Learned estimates of DFT results for materials that may not exist

Crystal & Space group & Case & Theory & Remark & Result \\
\hline
amorphous Ta61La27B12 oxide & - & - & ML-r²SCAN+rVV10 & a learned potential made the glass & energy of formation -3.20 eV/atom \\
AgMg(110)/TiO2(101) (anatase structure) interface & - & - & ML-r²SCAN+rVV10 with HSE06 band edges & - & φBn 0.09 eV \\
amorphous GeSiSe (atomic ratio Ge:Si:Se = 21:14:65) & - & - & an ML model of a learned potential & - & density (d) 3.63 g/cm³ \\
Li9Ca10In3Cl2 & Pm & - & ML-r²SCAN & - & bulk modulus K 21.9 GPa \\
AsGaSi(010) surface & Cmcm & - & an ML model of the study of adsorption in HSE06 (starting from r²SCAN's structures) & - & OH adsorption energy (HSE06) 0.29 eV \\
amorphous Al65La23Zr12 oxide & - & - & ML-r²SCAN+rVV10 & a learned potential made the glass & tensile modulus 117 GPa \\
HfN(100) contact to ML MoTe2 & - & - & ML-r²SCAN+rVV10 with HSE06 band edges & this method failed a lab check & φBn 0.50 eV \\
In3GaO6 & R-3 & magnesium dopant on an indium site, in the growth regime where the defect forms most readily & ML-r²SCAN with HSE06 band edges & further charges may be stable & defect formation energy with EF halfway between the VBM and CBM 1.58 eV \\
P63/m Ca5P3O12F(11-20) on Pnma NiGe(001), fit 2 & - & - & ML-r²SCAN+rVV10 & this method failed a lab check & separation work 0.81 J/m² \\
Ce2NCl3 & C2 & - & ML-HSE06 & - & predicted band-gap energy 3.33 eV \\
amorphous In66Mg18Zn16 oxide & - & - & ML-r²SCAN & a learned potential made the glass & static dielectric constant ε0 14.7 \\
TaSn2(0001) surface & P6_322 & - & ML-PBEsol & - & E_vac − EF 4.30 eV \\
P6/mmm YbSi2(10-11) on Pmc21 ScAlN2(110) [wurtzite (10-10)], fit 2 & - & - & ML-r²SCAN+rVV10 & this method failed a lab check & separation work 1.68 J/m² \\
NdSbO4 & I41/a & - & ML-r²SCAN & - & static k value 14.0 \\
Ti5CZr4 & Immm & (011) surface & ML-r²SCAN & - & E_vac − EF 3.59 eV \\
CaZrGe2O7 & C2 & arsenic dopant on an oxygen site & ML-DD-RSH-CAM & further charges may be stable & donor level (+1/0) above Ev 4.57 eV \\